A: HfTe has an ML-estimated bulk modulus of 162 GPa.